# Output of a DFT surrogate for materials that may not exist

Task: estimate the ML-DFT-r2SCAN result for NbVW14 in Cmmm.
Answer: density 18 g/cm³

Task: estimate the ML-r2SCAN+U result for Co1 F4 Ni1(100) in P2_1/c.
Answer: predicted gap at face 3.5 eV

Task: estimate the ML-DFT-r2SCAN result for Cr4 Ta2 Ti1 Zn2 in C2/m.
Answer: least unscreened plasma energy over polarisations 1.8 eV

Task: estimate the ML-DFT-r2SCAN result for Mo3Re5 in I4/mmm.
Answer: plasmonic quality −ε1/ε2 at 633 nm 0.1

Q: What does ML-DFT-r2SCAN give for Al2 Ba4 Sb5 in R-3?
A: The electron mass (in the ab plane) is 1.5 m_e.

Task: estimate the ML-r2SCAN+rVV10 with HSE06 band edges result for P63/mmc GaS(0001) on Pa-3 SrN2O6(100).
Answer: conduction offset (film less substrate) 0.2 eV

Q: What does ML-DFT-r2SCAN give for KNaLa2S4 in R-3m?
A: The electronic polarisability is 26 Å³ per formula unit.

Q: What does ML-DFT-r2SCAN give for Ca1 Hf1 P4 Y2 in P2/m?
A: The predicted band gap with spin-orbit coupling is 0.0 eV.